# Estimates from a network trained on simulations

| Compound | Symmetry | System | Theory | Remark | Result |
|---|---|---|---|---|---|
| Nb3Ru | Pmma | - | ML-r2SCAN | - | predicted band gap 0.00 eV |
| monolayer BiOI on RhTe2 | - | - | ML-r2SCAN+rVV10 with HSE06 band edges | this method failed a lab check | electron barrier 0.19 eV |
| tetragonal CsYB4H16 | I4_1/a, tetragonal | - | ML-r2SCAN | - | hole mass 8.0 m_e |
| hexagonal Ca3Ti3O12Ga2 | P-62m, hexagonal | neutral Ga vacancy, Ga-rich chemical potentials | ML-r2SCAN | - | defect formation energy 7.93 eV |
| tetragonal Zn3Hg2SeS4 | I-4m2, tetragonal | vacancy-mediated Zn self-diffusion, ion charge: 2, path: the easiest | ML-r2SCAN+rVV10 on a learned potential's paths | - | migration barrier 1.12 eV |
| single-layer α-In2Se3 (octahedral In down) on a PdTe2 electrode | - | - | ML-r2SCAN+rVV10 with HSE06 band edges | this method failed a lab check | electron barrier -0.30 eV |
| tetragonal Cd7I12 | I4/mmm, tetragonal | - | ML-r2SCAN+rVV10 | - | hole mass 1.44 m_e |
| tetragonal SnZrGe | P4/mmm, tetragonal | - | ML-r2SCAN | - | energy of formation -0.40 eV per atom |
| AuBe2Ge | I-4m2 | - | ML-r2SCAN | - | shear modulus 25.1 GPa |
| trigonal CuTl3Sb2Te2Cl10 | P31c, trigonal | - | ML-r2SCAN and r2SCAN+rVV10 | - | static permittivity 18.9 |
| amorphous As81Ta19 oxide | - | - | an ML model of a learned potential | - | density 4.34 g/cm³ |
| tetragonal Ir4SrGe2 | P4_2/mnm, tetragonal | - | ML-r2SCAN | - | plasma frequency 3.37 eV |